| formula | method | remark | result |
|---|---|---|---|
| tetragonal Zr3GeO8 (001)/cubic germanium (100) | ML-r²SCAN+rVV10 with HSE06 band edges | - | VBM of Zr3GeO8 relative to Ge -4.38 eV |
| orthorhombic ScAlN2 (010) [wurtzite (10-10)]/cubic barium stannate (100) | ML-r²SCAN+rVV10 with HSE06 band edges | - | VBM of ScAlN2 relative to BaSnO3 1.74 eV |
| cubic sodium bromide (100)/hexagonal copper aluminum oxide (10-10) | ML-r²SCAN+rVV10 with HSE06 band edges | - | VBM of NaBr relative to CuAlO2 -1.04 eV |
| orthorhombic strontium metavanadate (001)/tetragonal lutetium orthovanadate (100) | ML-r²SCAN+rVV10 with HSE06 band edges | - | VBM of SrV2O6 relative to LuVO4 -0.05 eV |
| tetragonal tantalum borate (110)/cubic calcium fluoride (110), fit 2 | ML-r²SCAN+rVV10 with HSE06 band edges | - | VBM of TaBO4 relative to CaF2 1.76 eV |
| hexagonal InGaO3 (0001)/tetragonal tellurium dioxide (110), fit 2 | ML-r²SCAN+rVV10 with HSE06 band edges | - | VBM of InGaO3 relative to TeO2 -1.33 eV |
| cubic silicon (100)/BeGeN2 (010) [Pna21] | ML-r²SCAN+rVV10 with HSE06 band edges | - | VBM of Si relative to BeGeN2 2.39 eV |
| cubic gadolinium oxide (110)/monoclinic hafnium trisulfide (001) | ML-r²SCAN+rVV10 with HSE06 band edges | 4f levels left out | VBM of Gd2O3 relative to HfS3 0.58 eV |
| Pnma NaMgF3(001) on F-43m CdTe(110) | ML-r²SCAN+rVV10 with HSE06 band edges | - | VBM of NaMgF3 relative to CdTe -5.16 eV |
| cubic cesium chloride (110)/cubic yttrium dititanate (110) | ML-r²SCAN+rVV10 with HSE06 band edges | - | VBM of CsCl relative to Y2Ti2O7 -0.19 eV |
| cubic magnesium aluminate (100)/orthorhombic tantalum(V) nitride (110) | ML-r²SCAN+rVV10 with HSE06 band edges | - | VBM of MgAl2O4 relative to Ta3N5 -2.44 eV |
| rhombohedral RbNdSe2 (0001)/cubic lithium sulfide (111), fit 2 | ML-r²SCAN+rVV10 with HSE06 band edges | 4f levels left out | VBM of RbNdSe2 relative to Li2S 2.16 eV |
| C2/c GdNbO4(010) on P63/mmc WSe2(0001) | ML-r²SCAN+rVV10 with HSE06 band edges | 4f levels left out | VBM of GdNbO4 relative to WSe2 -3.12 eV |
| trigonal praseodymium oxysulfide (0001)/tetragonal copper indium sulfide (101) | ML-r²SCAN+rVV10 with HSE06 band edges | 4f levels left out | VBM of Pr2O2S relative to CuInS2 -0.85 eV |
| silica (110) [I-42d]/tetragonal calcium molybdate (001) | ML-r²SCAN+rVV10 with HSE06 band edges | - | VBM of SiO2 relative to CaMoO4 -0.52 eV |
| tetragonal silver indium telluride (110)/orthorhombic lanthanum rhodate (001) | ML-r²SCAN+rVV10 with HSE06 band edges | - | VBM of AgInTe2 relative to LaRhO3 0.54 eV |